Machine-learning estimates, not calculations

According to ML-predicted r2SCAN+rVV10, Dy(0001) [P6_3/mmc] on ZrMo2(111) [Fd-3m] has a separation work of 3.76 J/m².
At the ML-predicted r2SCAN+rVV10 level, TaSe3(10-1) [P2_1/m] on LaTe(100) [Fm-3m] shows a separation work of 1.12 J/m².
At the ML-predicted r2SCAN+rVV10 level, Pb(111) [Fm-3m] on SrZn2P2(0001) [P-3m1] (remark: this method failed a lab check: work of separation) shows a separation work of 0.75 J/m².
According to ML-predicted r2SCAN+rVV10, BaAg5(11-21) [P6/mmm] on BaSe3(001) [P-42_1m] (remark: this method failed a lab check: work of separation) has a separation work of 1.6 J/m².